Crystal; Symmetry; System; Theory; Result
Ag2HgSnSe2S2; P21; (102) surface; an ML model of the study of adsorption in HSE06+D4 (starting from r²SCAN+rVV10's structures); adsorption energy of S by HSE06+D4 0.61 eV
(100) NdMg5Co surface; #63; -; an ML model of the study of adsorption in HSE06 (starting from r²SCAN+rVV10's structures); adsorption energy of S by HSE06 -2.58 eV
(121) Ru4Ge surface; #87; -; an ML model of the study of adsorption in HSE06+D4 (starting from r²SCAN+rVV10's structures); adsorption energy of S by HSE06+D4 -2.35 eV
Zn2Ga4Al; R-3m; (10-17) surface; ML-RPBE; adsorption energy of OH by RPBE -0.32 eV
(110) Mg2Pd9Sb surface; #123; -; an ML model of the study of adsorption in HSE06+D4 (starting from r²SCAN+rVV10's structures); adsorption energy of CO by HSE06+D4 -2.02 eV
LiRh2Ga; P63/mmc; (10-13) surface; ML-RPBE; adsorption energy of OH by RPBE -0.47 eV
GaSi2C2N; Pmn21; (010) surface; an ML model of the study of adsorption in HSE06+D4 (starting from r²SCAN's structures); adsorption energy of S by HSE06+D4 -0.45 eV
(001) Zr4Bi3Cu surface; #59; -; ML-RPBE; adsorption energy of H by RPBE -0.47 eV
Y7Se10; Cc; (100) surface; ML-RPBE; adsorption energy of H by RPBE -0.41 eV
(10-11) La8Rh3IrAu4 surface; #166; -; an ML model of the study of adsorption in HSE06 (starting from r²SCAN's structures); adsorption energy of CO by HSE06 -1.70 eV
(10-14) LaNb2C2 surface; #166; -; ML-RPBE; adsorption energy of OH by RPBE -1.94 eV
(22-43) TmTi30C31 surface; #148; -; an ML model of the study of adsorption in HSE06 (starting from r²SCAN's structures); adsorption energy of H by HSE06 -1.27 eV
PdS2; Pa-3; (100) surface; ML-r2SCAN meta-GGA; adsorption energy of O by r2SCAN 1.66 eV
(101) CuGe4Pt3Rh3 surface; #14; -; ML-RPBE; adsorption energy of OH by RPBE 0.17 eV
(10-10) CaAg5 surface; #191; -; ML-RPBE; adsorption energy of N by RPBE 0.53 eV
(100) MgZnSi2P4 surface; #82; -; ML-r2SCAN meta-GGA; adsorption energy of Cl by r2SCAN -1.60 eV
(211) MgCo2Sn surface; #225; -; ML-RPBE; adsorption energy of H by RPBE -0.68 eV
(001) SmPd2Ga2 surface; #139; -; ML-r2SCAN meta-GGA; adsorption energy of H by r2SCAN -0.43 eV
(221) Ta3Co5 surface; #65; -; an ML model of the study of adsorption in HSE06 (starting from r²SCAN's structures); adsorption energy of CH3 by HSE06 -0.16 eV
ReRu2OsIr4; Amm2; (100) surface; ML-r2SCAN meta-GGA; adsorption energy of N by r2SCAN -1.11 eV
Y2AlTe; R-3m; (0001) surface; ML-RPBE; adsorption energy of H by RPBE -0.69 eV
(110) VRh3 surface; #225; -; ML-RPBE; adsorption energy of O by RPBE -0.79 eV
(111) ReBr2Cl2 surface; #43; -; an ML model of the study of adsorption in HSE06+D4 (starting from r²SCAN's structures); adsorption energy of CO by HSE06+D4 -0.75 eV
(103) CaNi2Ge2 surface; #139; -; an ML model of the study of adsorption in HSE06 (starting from r²SCAN's structures); adsorption energy of H by HSE06 -0.10 eV
(10-12) SrErZn4 surface; #191; -; ML-r2SCAN meta-GGA; adsorption energy of H by r2SCAN -0.59 eV
(001) Ge2CuF5 surface; #62; -; an ML model of the study of adsorption in HSE06 (starting from r²SCAN's structures); adsorption energy of H by HSE06 1.12 eV
(10-12) Ca6Tc4PN3 surface; #164; -; ML-RPBE; adsorption energy of O by RPBE -2.06 eV
(103) Zr2VP surface; #71; -; ML-RPBE; adsorption energy of CH3 by RPBE -0.18 eV
(110) HfNb2Cu surface; #129; -; ML-r2SCAN meta-GGA; adsorption energy of H2O by r2SCAN -0.95 eV
(100) TiAs surface; #225; -; ML-RPBE; adsorption energy of H by RPBE 0.55 eV
ScWAs3; Pnma; (100) surface; ML-r2SCAN meta-GGA; adsorption energy of H by r2SCAN -0.35 eV
(112) TiPt2Cu surface; #139; -; ML-r2SCAN meta-GGA; adsorption energy of NH3 by r2SCAN -1.22 eV